Calculated results with some random noise added

approximate HSE predicts that an interstitial H atom neighboring Hf-site In in baddeleyite-type HfO2 has a trap level Et − Ev (+1/0) of 0.13 eV.
approximate HSE gives a C vacancy defect neighboring C-site O in 4H-SiC an acceptor ionization energy (0/−1) of 3.06 eV.
approximate HSE gives O-site N neighboring Zn-site Li in InGaZnO4 (space group P2/m, no. 10) (ordered alloy phase) (remark: the host may rearrange around Li_Zn–N_O(+6); Li_Zn–N_O(+6) may not be converged; Li_Zn–N_O(+4) has rearranged away from the named sites; Li_Zn–N_O(+4) may not be converged) a trap level Et − Ev (+6/+4) of 0.6 eV.
approximate HSE gives Te on Si's site next to Zn on Si's site in diamond cubic Si (space group Fd-3m) a trap level Et − Ev (+1/0) of 0.21 eV.
approximate HSE predicts that Al-site Zr neighboring Al-site Zr in wurtzite AlN (space group P63mc, no. 186) has an acceptor ionization energy (0/−1) of 5.13 eV.